1. Al7VSnIr2 in Immm, no. 71, aluminum vacancy migration, path: the easiest: ML-r2SCAN on a learned potential's paths migration barrier 0.66 eV
2. Sr2Bi2O2Se3 in C2/c, no. 15: ML-r²SCAN estimated band gap 1.52 eV
3. Pb4PtIr3O14 in C2/m, (131) surface: ML-r²SCAN work function 5.54 eV
4. CdTe/Hg0.375Cd0.625S0.25Te0.75 on CdTe(001): ML-HSE06 with spin–orbit coupling (remark: this method failed a lab check) electron barrier from the first layer into the second -0.68 eV
5. Ba2Bi2O5(100) [P21/c]/CuInTe2(001) [I-42d] heterojunction: ML-r2SCAN+rVV10 with HSE06 band edges valence offset (film less substrate) -1.67 eV
6. Sr2CaO2F2(001) surface in P21/c, no. 14, from the bulk band edges: ML-r²SCAN ionization potential 4.49 eV
7. Ge48As12Se40 glass (at.%): ML-r2SCAN+rVV10 (remark: a learned potential made the glass) Young's modulus 34.9 GPa
8. Sc6Ga4Ge2PSe5 in P-3, no. 147, neutral Va_Ge defect, Ge-rich conditions: ML-r2SCAN+rVV10 defect formation energy 1.68 eV
9. PbSe(100) [Fm-3m]/LiC(101) [Immm] heterojunction: ML-r2SCAN+rVV10 with HSE06 band edges valence offset (film less substrate) 2.74 eV
10. NiCa2Ta2O8 in C2/c, no. 15: ML-r2SCAN+U energy of formation -3.04 eV per atom
11. amorphous Si68Y28Ti4 oxide: an ML model of a learned potential density 3.06 g/cm³
12. BaGa6Cu4Pd3 in Cmmm, no. 65: ML-r²SCAN estimated band gap 0.00 eV
13. (Y2O3)0.315(P2O5)0.298(TiO2)0.387 glass: ML-r²SCAN (remark: a learned potential made the glass) static dielectric constant 13.5
14. Ca2CoNbO6 in Fm-3m, Co on Nb's site: ML-r2SCAN with HSE06 band edges (remark: further charges may be stable) transition level above valence band (0/-1) 1.30 eV
15. Ba3Rh2O9 in P63/mmc: ML-r²SCAN hole mass 5.3 m_e
16. amorphous Cu82Hf18: ML-r²SCAN (remark: a learned potential made the glass; the modulus is about 15% above a fully relaxed glass's) Young's modulus 96 GPa
17. (In2O3)0.351(SnO2)0.365(SrO)0.284 glass: ML-r2SCAN+rVV10 (remark: a learned potential made the glass) Young's modulus 94 GPa
18. Gd2(CN2)NBr in Cmmm, no. 65: ML-HSE electronic permittivity 4.77
19. KMgH3(110) [Pm-3m] grown on LaCuOSe(100) [P4/nmm]: ML-r2SCAN+rVV10 (remark: this method failed a lab check) work of separation 0.84 J/m²
20. LaCrTeO6 in P-43n, no. 218: ML-r2SCAN, quasi-harmonic to first order mean linear thermal expansion at 300 K by r2SCAN 3.8 10⁻⁶/K
21. Ca2SmNbO6 in P1, no. 1: ML-r²SCAN energy of formation -3.34 eV per atom
22. Ca2PtH4 in Pnma, no. 62: ML-HSEsol static permittivity 14.8
23. ordered Ba0.5Ca0.5CrO4 in R-3, no. 148: ML-r²SCAN mean electron mass 6.4 electron masses
24. Pt(111)/VC(001): ML-r2SCAN+rVV10 (remark: this method failed a lab check) work of separation 2.98 J/m²